Estimates for ideal, clean interfaces

VC(110)–Sc(0001) interface / estimated r2SCAN+rVV10 (remark: this method has passed no lab check, and failed one on pairs that react) / W_sep 5.29 J/m^2
SrRuO₃(010)/SrNbO₃(100) junction / estimated r2SCAN+rVV10 / W_sep 3.14 J/m^2
P6/mmm Li3N(11-20) on P4/nmm SnO(001) / estimated r2SCAN+rVV10 / W_sep 0.46 J/m^2
Co₂FeAl(111)/ZrTe₂(0001) junction / estimated r2SCAN+rVV10 / W_sep 2.13 J/m^2
Ca(110)/SrNbO₃(010) junction / estimated r2SCAN+rVV10 / W_sep 1.8 J/m^2
LaRu₂(111)/Li₃P(0001) junction / estimated r2SCAN+rVV10 (remark: this method failed a lab check: work of separation) / W_sep 1.71 J/m^2
AlAs(110)/InS(100) junction / estimated r2SCAN+rVV10 / W_sep 0.53 J/m^2
LaPd₃(110)/cubic HfO₂(110) junction / estimated r2SCAN+rVV10 (remark: this method failed a lab check: work of separation) / W_sep 1.57 J/m^2
AlO₂H(100)/CaB₂O₄(001) junction / estimated r2SCAN+rVV10 / W_sep 0.58 J/m^2
rhombohedral Ga₂O₃(011̄2)/BaWO₄(101) junction / estimated r2SCAN+rVV10 / W_sep 0.8 J/m^2
CaMoO₄(112)–Pb(001) interface / estimated r2SCAN+rVV10 (remark: this method failed a lab check: a work of adhesion's change between two substrates) / W_sep 0.37 J/m^2
Nb₂₁S₈(110)/Nd(0001) junction / estimated r2SCAN+rVV10 / W_sep 2.82 J/m^2